Rough figures, taken from calculations and perturbed at random.

[approximate r²SCAN] The segregation energy (from the interior of Si) for P replacing Ge or Si at the interface between Ge and the Si(110) substrate (areal density 1.59 × 10¹⁴ cm⁻²) is about -0.04 eV.
Q: What is the approximate r²SCAN free energy of segregation to grain boundaries for Co dissolved in Ti at 500 K? A: -0.6 eV.
Result for a niobium-for-zirconium substitution adjacent to a silicon-for-zirconium substitution in monoclinic zirconium dioxide (P2₁/c), approximate HSE level, binding energy (positive if they attract) (Nb_Zr(+1) + Si_Zr(0) → Nb_Zr–Si_Zr(+1)): about 0.4 eV.
The approximate HSE migration barrier (within the (0 0 1) plane) for Hf migration by the interstitial mechanism in WS2 (P63/mmc, bulk 2H, charge 0) (remark: In r2SCAN a form with the displaced host atom further from the guest, or the host further rearranged, lies up to 0.2 eV below the lowest compact form; If the spin changes on the way, to 2 unpaired electrons, the barrier in r2SCAN could be as low as 0.64 eV; If the spin changes on the way, to 2 unpaired electrons, the barrier in HSE06 could be as low as 0.69 eV) is about 1.5 eV.
For Cmcm ZrSi₂(001)/P3̄m1 BaMg₂As₂(101̄1) (remark: this method failed a lab check: work of separation), the work of separation expected from approximate r2SCAN+rVV10 is about 0.8 J/m².
Estimated transition level above valence band (+2/0) for a nitrogen-for-carbon substitution adjacent to a phosphorus-for-silicon substitution in 3C-silicon carbide (approximate HSE): 1.7 eV.
Within approximate r²SCAN, the top of the highest hop in which the guest moves for aluminum-vacancy-assisted migration of aluminum-site tin in aluminum (Fm3̄m, fcc) comes to 0.37 eV.
The energy relative to the main interface site (as an interstitial, in the interior of Ge) obtained with approximate HSE for the GaAs/Ge(110) interface containing Na interstitials (areal density 1.46 × 10¹⁴ cm⁻²) is 0.1 eV.
Here the hole barrier for a film of HfW₂ on 4H-SiC(0001̄) (remark: this method failed its lab check) is given by approximate r2SCAN with HSE06 band edges as about 2.0 eV.
We report the approximate r²SCAN free energy of segregation to grain boundaries for Mg dissolved in Mo at 450 K as -0.5 eV.
For CH on MoSi2N4, approximate r2SCAN+rVV10 with HSE06 band edges gives the electron barrier from the lower sheet into the upper as about 2.68 eV.
Turning to Cu Σ3(110) twist GB (form 2) with S_i (site 3) + Cu vacancy (tight site), the approximate r2SCAN (VASP, on a learned potential's structure, cutoff ev: 450, mesh ang: 32) segregation energy per defect amounts to about -0.72 eV.
